Estimates from a network trained on simulations for possibly hypothetical materials (not first-principles results).

Task: estimate the ML-r2SCAN+rVV10 result for Rb2La2US6 [C2/m, no. 12].
Answer: predicted band gap 0.93 eV

Q: What does ML-DFT (r2SCAN) give for Co11CuGe24 [P2/m, no. 10]?
A: The predicted band gap is 0.00 eV.